Surrogate-model predictions for known or invented materials (not calculations).

| Compound | Symmetry | Theory | Static dielectric constant |
|---|---|---|---|
| Np2SiS3 | Cc, No. 9 | ML-DFT (r2SCAN) | 21.4 |